compound  space group  functional  reflectance at 450 nm [%]
Y3Zn2Ga3  Cmcm, orthorhombic  ML-DFT (r2SCAN)  44